Formula & Symmetry & Functional & Average elastic wave velocity vm [km s⁻¹] \\
\hline
NiPd14Pt & Amm2 & ML-r2SCAN meta-GGA & 2.41 \\
Hf3ZnCd2P3 & Immm & ML-r2SCAN+rVV10 & 2.64 \\
ZnPt3Au2 & P4/mmm & ML-r2SCAN meta-GGA & 1.77 \\
Pd6RhCu5 & Cmmm & ML-r2SCAN meta-GGA & 2.45 \\
YPdNi2 & P4mm & ML-r2SCAN meta-GGA & 2.66 \\
Hf4SiC2 & Cmcm & ML-r2SCAN meta-GGA & 3.50 \\
LuPd2 & Cmcm & ML-r2SCAN meta-GGA & 2.13 \\
Li2BaCd2Si2 & R-3m & ML-r2SCAN meta-GGA & 2.90 \\
La2AuFe3Ga4 & P-4m2 & ML-r2SCAN meta-GGA & 2.29 \\
Sr3Au2Sn & P4/mmm & ML-r2SCAN meta-GGA & 1.90 \\
Ru2Ir & Cmcm & ML-r2SCAN meta-GGA & 4.00 \\
Dy2GaLa & Amm2 & ML-r2SCAN meta-GGA & 2.03 \\
Sr7Cl2F12 & P-6 & ML-r2SCAN meta-GGA & 3.02 \\
VIr2 & I41/amd & ML-r2SCAN meta-GGA & 3.42 \\
TaMoRhSn & Pmmm & ML-r2SCAN meta-GGA & 3.13 \\
Ir2AuGa & P4/mmm & ML-r2SCAN meta-GGA & 2.15 \\